Rough figures, taken from calculations and perturbed at random.

Checked the approximate r2SCAN segregation energy at the most favorable site for In in W at 750 K and got -1.59 eV.
In approximate HSE06, the shift of the VBO and CBO (In0.5Al0.5As − In0.5Ga0.5As) associated with Sc in place of Al, Ga or In at the interface of In0.5Al0.5As on In0.5Ga0.5As(001) (1.44×10¹⁴ per cm²) is about 0.00 eV.
For substitutional O on the As site at the Al0.5Ga0.5As/GaAs(001) interface (0.78×10¹⁴/cm²), we find the approximate r2SCAN dopant energy at the interface relative to that in bulk Al0.5Ga0.5As to be about -0.01 eV.
For the peak energy of the highest guest-atom jump of Mn migration by the vacancy mechanism in Ir (Fm-3m, fcc, on Ir's site, paired with a vacancy of Ir), approximate r2SCAN yields 0.94 eV.
The approximate HSE06 + SOC number for the Ev(In0.8125Al0.1875As0.4375P0.5625) - Ev(InP) of an In0.8125Al0.1875As0.4375P0.5625/InP heterostructure, pseudomorphic on InP(001) is about 0.1 eV.
Estimated E(Ge site, 1st atomic layer of Ge) − E(main interface site) for substitutional C on Ge or Si sites at the Ge/Si(111) interface (1.95×10¹⁴/cm²) (approximate r2SCAN): about 0.02 eV.
In this work, the Ev(WTe2) - Ev(PtSTe) for PtSTe on WTe2 (remark: this method failed a lab check: barrier for holes) at the approximate r2SCAN+rVV10 with HSE06 band edges level is -0.32 eV.
Turning to a solid solution of hydrogen in molybdenum at a temperature of 600 K, the approximate r2SCAN segregation energy at the most favorable site amounts to -0.97 eV.
With approximate r2SCAN, the dopant energy at the interface relative to that in bulk Si0.5Ge0.5 for H as an interstitial at the interface of Si0.5Ge0.5 on Si(110) (0.6×10¹⁴ per cm²) (remark: the alloy is an ordered stand-in) is -0.05 eV.
We report the approximate r2SCAN rigid work of separation for a-ZrO2 covered by crystalline TaTiN2 (remark: a learned potential made the glass) as 2.4 J/m².
The approximate r2SCAN number for the migration energy for two-dimensional diffusion in the (0 0 1) plane of interstitial palladium diffusion in hexagonal lanthanum(III) oxide (+2 charge state) is about 1.6 eV.
